| crystal | space group | method | density-of-states mass of conduction electrons [m0] |
|---|---|---|---|
| monoclinic Cu2(OH)3Br | P21/c | ML-r2SCAN | 9.7 |
| monoclinic Rb2Al2O(YO3)2 | P21/c | ML-r2SCAN | 0.47 |
| monoclinic CaTiO3 | C2/c | ML-r2SCAN | 6.3 |
| orthorhombic RbInH2 | Cmcm | ML-r2SCAN | 0.34 |
| Sr2LaO3Cl | P4/nmm | ML-r2SCAN | 0.71 |
| triclinic C4H17MnN3O10Te | P-1 | ML-r2SCAN+U+rVV10 | 5.5 |
| trigonal Li3RbTe2O8 | P-3m1 | ML-r2SCAN | 0.66 |
| C16H28Br10O10Be | P-1 | ML-r2SCAN+rVV10 | 7.8 |